ML estimates for real and hypothetical materials:

At the ML-r2SCAN meta-GGA level, BAuS3 (No. 62) shows an electron effective mass m* of 0.71 m0.
At the ML-r²SCAN+rVV10 level, Rb2PuBr2Cl4 (No. 139) shows an electron effective mass m* of 14.2 m0.
At the ML-r2SCAN meta-GGA level, Ca3Ga2PtO8 (No. 2) shows an electron effective mass m* of 1.82 m0.
At the ML-r²SCAN+rVV10 level, K2ThCl6 (No. 115) shows an electron effective mass m* of 19.8 m0.
According to ML-r2SCAN meta-GGA, Li2TaO3 (No. 2) has an electron effective mass m* of 1.95 m0.
At the ML-r²SCAN+U level, VPO4·2H2O (No. 14) shows an electron effective mass m* of 9.6 m0.
According to ML-r²SCAN+rVV10, Zn3Al2O6 (No. 146) has an electron effective mass m* of 0.36 m0.
According to ML-r2SCAN meta-GGA, Al4SnTe8 (No. 146) has an electron effective mass m* of 0.47 m0.
According to ML-r²SCAN+U, Sr5Bi3Cr3Ti5O24 (P1) has an electron effective mass m* of 1.43 m0.
According to ML-r2SCAN meta-GGA, barium tetragermanate (No. 40) has an electron effective mass m* of 0.40 m0.
According to ML-r2SCAN meta-GGA, KHfO(AsO4) (No. 15) has an electron effective mass m* of 0.53 m0.
According to ML-r²SCAN, without spin-orbit coupling, over all directions, Na3UN3 (No. 140) has an electron effective mass m* of 4.8 m0.
At the ML-r2SCAN meta-GGA level, SrHf2F10 (No. 148) shows an electron effective mass m* of 4.7 m0.
At the ML-r2SCAN meta-GGA level, Ba2SbF7 (No. 15) shows an electron effective mass m* of 2.60 m0.
According to ML-r2SCAN meta-GGA, Rb3LaBi2O6 (No. 164) has an electron effective mass m* of 1.20 m0.
At the ML-r2SCAN meta-GGA level, LaLi3PbO4 (No. 88) shows an electron effective mass m* of 1.04 m0.
At the ML-r²SCAN+U level, NCrF6 (R-3) shows an electron effective mass m* of 13.9 m0.
According to ML-r2SCAN meta-GGA, Pb2IrF8 (No. 12) has an electron effective mass m* of 29 m0.
At the ML-r²SCAN+rVV10 level, BaAg2SiTe3S (No. 8) shows an electron effective mass m* of 0.32 m0.
According to ML-r²SCAN+rVV10, KNa3In3Sn2Cl11 (No. 166) has an electron effective mass m* of 0.70 m0.
At the ML-r²SCAN+rVV10 level, Fr30I8Cl12O5 (No. 38) shows an electron effective mass m* of 0.38 m0.
At the ML-r2SCAN meta-GGA level, Rb2CuF6 (No. 139) shows an electron effective mass m* of 8.1 m0.
At the ML-r²SCAN+rVV10 level, BaBeSiSe4 (No. 40) shows an electron effective mass m* of 0.55 m0.
According to ML-r²SCAN+rVV10, Na7Mn4Ag21Te18 (No. 2) has an electron effective mass m* of 0.199 m0.